Surrogate-model predictions

α-Al2O3, nearest-neighbor pair of a Lu_Al substitution and iodine replacing an oxygen atom
functional: ML-HSE06
binding energy of the complex formed via I_O(+2) + Lu_Al(0) → I_O–Lu_Al(+2): 0.67 eV

α-quartz SiO2, Cu_i interstitial beside As on the O site
functional: ML-HSE06
neutral-state association energy: 4.62 eV

C, Cl on the C site paired with a C vacancy in charge state +1, diamond-cubic
functional: estimated HSE06
migration energy: 6.77 eV

beta-Ga2O3 (C2/m), Si at a site normally held by Ga in the first coordination shell of the Be_i defect
functional: ML-estimated HSE06
binding energy (positive if they attract) (Si_Ga(+1) + Be_i(0) → Si_Ga–Be_i(+1)): 0.06 eV